These calculated values have been blurred a little, so none is exact

approximate HSE06 gives the nearest-neighbour configuration of the La_Hf substitutional defect and interstitial H in monoclinic HfO2 (P21/c) (remark: the host may rearrange around La_Hf–H_i(+2); the host may rearrange around La_Hf(+2)) a pair binding energy for a Fermi level at the host's own trapped hole's level of -0.12 eV.